Q: What does ML-DFT (r2SCAN) give for a KLiZn₃O₄(010) slab in Cm, #8?
A: The ionization potential is 4.87 eV.

Q: What does ML-DFT (r2SCAN) give for the (010) surface of AlGeTe3 in Cm?
A: The ionization potential is 5.25 eV.

Task: estimate the ML-r2SCAN+rVV10 result for a MgSb₂I₂(0001) slab in P-3m1, #164.
Answer: ionization potential 4.85 eV

Q: What does ML-r2SCAN+U give for the (120) surface of Al3GaTe2O12 in P2221?
A: The ionization potential is 7.32 eV.

Task: estimate the ML-DFT (r2SCAN) result for a Mg₂CdTe₃(021) slab in Cc, #9.
Answer: ionization potential 5.93 eV

Q: What does ML-DFT (r2SCAN) give for the (001) surface of SiC in Pbca?
A: The ionization potential is 5.72 eV.

Q: What does ML-r2SCAN+rVV10 give for a Cs₂SeF₄(211) slab in P4/mmm, #123?
A: The ionization potential is 4.42 eV.

Q: What does ML-r2SCAN+rVV10 give for a C₁₆H₁₀N₄O₂(001) slab in P-1, #2?
A: The ionization potential is 5.66 eV.

Task: estimate the ML-DFT (r2SCAN) result for a BaMo₂SnO₆(20-1) slab in P2/m, #10.
Answer: ionization potential 3.33 eV

Task: estimate the ML-DFT (r2SCAN) result for a Tb₃AgSnS₇(10-10) slab in P6₃, #173 (remark: 4f levels left out).
Answer: ionization potential 5.93 eV

Task: estimate the ML-DFT (r2SCAN) result for an Al₄SnTe₄(110) slab in I-4, #82.
Answer: ionization potential 5.32 eV

Task: estimate the ML-DFT (r2SCAN) result for a CsRbSnTe₄(101) slab in Pnma, #62.
Answer: ionization potential 4.13 eV

Q: What does ML-r2SCAN+rVV10 give for the (010) surface of RbP5 in Pmc21?
A: The ionization potential is 3.33 eV.

Q: What does ML-DFT (r2SCAN) give for a Cs₃Sm(AsO₄)₂(100) slab in P2₁/m, #11 (remark: 4f levels left out)?
A: The ionization potential is 4.64 eV.

Q: What does ML-r2SCAN+rVV10 give for a C₄H₁₆As₂N₂O₈(001) slab in P2₁/c, #14?
A: The ionization potential is 6.71 eV.

Task: estimate the ML-DFT (r2SCAN) result for a CsLi₃S₂(01-11) slab in P-3m1, #164.
Answer: ionization potential 3.83 eV